Surrogate-model predictions

Compound	Method	Remark	Work per unit area to separate the interface into two free surfaces [J/m²]
Zn2SnO4(100) (Imma) [spinel (110)] on AlSb(110) (F-43m)	surrogate r²SCAN+rVV10	-	1.72
Pnma Sr3GeO(010) on I41/a CaWO4(001)	surrogate r²SCAN+rVV10	-	1.05
Cmc21 MoP2(010) on Pnnm FeAs2(001)	surrogate r²SCAN+rVV10	this method failed a lab check: work of separation	2.04
P4/mmm Ba2Nb5O9(001) on P63/mmc Cd(0001)	surrogate r²SCAN+rVV10	-	0.89
P-6m2 ZrTe(10-10) on C2/m Ni3Sn4(001)	surrogate r²SCAN+rVV10	-	0.93
Ti5Al2C3(0001) (R-3m) on W2C(010) (Pbcn)	surrogate r²SCAN+rVV10	-	4.97
BaTiSi3O9(0001) (P-6c2) on Ba2NF(0001) (R-3m)	surrogate r²SCAN+rVV10	-	1.44
AlAs(100) (F-43m) on AlInAs2(001) (P-4m2) [zincblende (100)]	surrogate r²SCAN+rVV10	-	1.56
Cu(100) (Fm-3m) on MnAl(001) (P4/mmm)	surrogate r²SCAN+rVV10	-	3.16
Mo(110) (Im-3m) on PdS(110) (P42/m)	surrogate r²SCAN+rVV10	this method failed a lab check: work of separation	2.74
Ti3AlC2(0001) (P63/mmc) on Ni3S2(10-11) (R32)	surrogate r²SCAN+rVV10	-	3.74
W5Si3(100) (I4/mcm) on Os(10-11) (P63/mmc)	surrogate r²SCAN+rVV10	-	4.02
I4/mcm Mo5Si3(110) on Pm-3m LiTl(110)	surrogate r²SCAN+rVV10	-	2.14
ZrSi2(010) (Cmcm) on Sr3V2O8(01-12) (R-3m)	surrogate r²SCAN+rVV10	this method failed a lab check: work of separation	1.35
Ba2Nb5O9(001) (P4/mmm) on Ta4N5(001) (I4/m)	surrogate r²SCAN+rVV10	-	3.56
NbIr(101) (P4/mmm) on Tb(10-11) (P63/mmc)	surrogate r²SCAN+rVV10	-	3.33
ZrTe5(010) (Cmcm) on La2O3(01-11) (P-3m1)	surrogate r²SCAN+rVV10	this method failed a lab check: work of separation	0.4
VB(010) (Cmcm) on LuS(100) (Fm-3m)	surrogate r²SCAN+rVV10	-	2.38
Pm-3m Cu3Au(110) on P3221 SiO2(10-10)	surrogate r²SCAN+rVV10	this method failed a lab check: work of separation	1.97
Ni3B(011) (Pnma) on NbP(103) (I41md)	surrogate r²SCAN+rVV10	-	3.88
ZnSiAs2(101) (I-42d) on MgMoN2(10-12) (P63/mmc)	surrogate r²SCAN+rVV10	-	0.87
Ti5Si3(0001) (P63/mcm) on Cu(110) (Fm-3m)	surrogate r²SCAN+rVV10	-	3.74
Ni(110) (Fm-3m) on Ni3Se2(10-11) (R32)	surrogate r²SCAN+rVV10	-	2.47
Mo2B(101) (I4/mcm) on Ta3AlC2(0001) (P63/mmc)	surrogate r²SCAN+rVV10	-	5.48